ML estimates for known or invented materials (not calculations)

Q: What does ML-r²SCAN+rVV10 give for Ag₂HgSiS₄ (I4̄2m) (at a temperature of 300 K)?
A: The median group velocity v_g of the heat carriers is 1.37 km/s.

Task: estimate the ML-r2SCAN meta-GGA result for CuPtPTe₂ (Cmc2₁).
Answer: estimated energy gap including spin-orbit interaction 0.00 eV